crystal, space group, case, theory, remark, transition level ε(+/0) measured from the VBM [eV]
TiSnO4, #8, silicon incorporated on the titanium sublattice (Si_Ti), ML-HSE, further charges may be stable, 0.6
fresnoite (Ba2TiSi2O8), -, fluorine incorporated on the oxygen sublattice (F_O), ML-HSE, further charges may be stable, 4.3
La3Ag3Bi4, #220, silver-on-bismuth antisite defect (Ag_Bi), ML-HSE, further charges may be stable, 0.2
C6H4CuNO2, #43, hydrogen-on-carbon antisite defect (H_C), ML-r2SCAN with HSE06 band edges, further charges may be stable, 0.3